| Formula | Theory | Unrelaxed work of separation W_sep [J/m2] |
|---|---|---|
| ML arsenene on a Sc(0001) electrode | ML-r²SCAN+rVV10 | 4.70 |
| monolayer GaSe on Cu3Au(111) | ML-r²SCAN+rVV10 | 0.56 |
| ML ZrNCl on a CoSi2(110) electrode | ML-r²SCAN+rVV10 | 0.26 |
| ML α-In2Se3 (tetrahedral In down) on a TiC(100) electrode | ML-r²SCAN+rVV10 | 0.34 |